## Bi2Pb3Te6 (C2/m, no. 12), T = 300 K
ML-r2SCAN results
tunnelling percent of conductivity: 21.4

## Li2O26V10Zn (P-1, no. 2), T = 300 K
ML-r2SCAN results
tunnelling percent of conductivity: 26.5

## AlF6RbZn (Imma, no. 74), T = 300 K
ML-r2SCAN results
tunnelling percent of conductivity: 32.1

## NbO5Sb (Pna21, no. 33), T = 300 K
ML-r2SCAN results
tunnelling percent of conductivity: 13.2

## AlBiO6W (P3, no. 143), T = 300 K
ML-r2SCAN results
tunnelling percent of conductivity: 13.5

## BaAg2SiSe4 (I222), at 300 K
ML-r2SCAN+rVV10 results
tunnelling percent of conductivity: 18.5

## LiPPbS4 (I41/acd, no. 142), T = 300 K
ML-r2SCAN results
tunnelling percent of conductivity: 30.7

## F17Mo6P (C2, no. 5), T = 300 K
ML-r2SCAN+U+rVV10 results
tunnelling percent of conductivity: 14.0